Estimates for ideal, clean interfaces

Within ML-r2SCAN+rVV10, a film of rhombohedral molybdenum disulfide (0001) on rhombohedral RbLaO2(0001) is found to have a work of separation of 0.29 J/m2.